Neural-network predictions for materials that may not exist:

TaNbAsPO10 [P321] | ML-r²SCAN+SOC | VB spin-splitting coefficient α: 0.069 eV Å
Y2RuZn2 [C2/m] | ML-DFT (r2SCAN) | D(EF): 0.65 per eV per atom
BaYGa2As2 [P-3m1] | ML-DFT (r2SCAN) | interband ε2 at 5 eV: 9
Ba3La3Te9Pt2Au [P42/mmc] | ML-r²SCAN+rVV10 | R(650 nm): 32 %